* bilayer TiCl3 (group 151): ML-r2SCAN+rVV10 (remark: this method failed a lab check) work of separation 0.187 J/m²
* BaSb₂ (110) surface in P2₁/c, No. 14: ML-BEEF-vdW, on RPBE's structures adsorption energy of CO by BEEF-vdW -0.26 eV